Estimates for ideal, clean interfaces

compound; functional; remark; interfacial work of separation [J/m²]
tetragonal Ta2B(001)/cubic Ca(110); ML-r2SCAN+rVV10; -; 2.1
C2/m Pt3Si(10-1) on P63/mmc LiO(0001); ML-r2SCAN+rVV10; this method failed a lab check: work of separation; 2.9
Ce(001) in contact with N-terminated MoN(11−20); ML-r2SCAN+rVV10; this method has passed no lab check, and failed one on pairs that react; 3.5
CuPd(110) in contact with CaCO3(10−14); ML-r2SCAN+rVV10; this method failed a lab check: a work of adhesion's change between two substrates; 0.7
tetragonal AlGaAs2(112) [zincblende (110)]/orthorhombic La2TiO5(100); ML-r2SCAN+rVV10; -; 1.9
trirutile ZnSb2O6(100)/tetragonal Ca4Sb2O(001); ML-r2SCAN+rVV10; -; 1.3
rhombohedral As(0001)/hexagonal GaN(10-10); ML-r2SCAN+rVV10; this method failed a lab check: work of separation; 0.8
Cmcm TaB(111) on Pnma IrGe(011); ML-r2SCAN+rVV10; -; 3.7
Cmcm YSi(111) on Fm-3m Rh2P(111); ML-r2SCAN+rVV10; -; 2.9
tetragonal AlGaAs2(001) [zincblende (100)]/orthorhombic SrBi2Ta2O9(100); ML-r2SCAN+rVV10; -; 1.4
body-centered tetragonal In(110)/tetragonal ZnSiAs2(110); ML-r2SCAN+rVV10; this method failed a lab check: work of separation; 0.9
hexagonal V2AlC(0001)/hexagonal Hf(0001); ML-r2SCAN+rVV10; -; 4.8
C15 YNi2(110)/monoclinic HfTe3(001); ML-r2SCAN+rVV10; -; 2.1
L12 ThRh3(111)/hexagonal Si3N4(10-10); ML-r2SCAN+rVV10; this method failed a lab check: work of separation; 3
hexagonal TaB2(10-11)/rock-salt ThSe(100); ML-r2SCAN+rVV10; -; 2
CsCl-type ThTe(111)/cubic DyH2(111); ML-r2SCAN+rVV10; -; 1.3
I41md NbP(101) on Ccce AuSn4(001); ML-r2SCAN+rVV10; -; 1.9
cubic NdSe(100)/bcc Li(111); ML-r2SCAN+rVV10; -; 0.9
hexagonal CaIn2P2(0001)/tetragonal HfO2(101); ML-r2SCAN+rVV10; -; 1.1
rhombohedral HgIn(11-20)/α-V2C(010); ML-r2SCAN+rVV10; -; 2.5
bcc Mo(110)/β-BaCu4S3(021); ML-r2SCAN+rVV10; this method failed a lab check: work of separation; 2.7
C15 HfMo2(111)/trigonal Ti3O(10-10); ML-r2SCAN+rVV10; -; 4.8
monoclinic Pt6Si5(001)/CsCl-type NdCd(111); ML-r2SCAN+rVV10; -; 3.1
WC-type MoP(0001)/trigonal AlPO4(10-10); ML-r2SCAN+rVV10; this method failed a lab check: work of separation; 1.2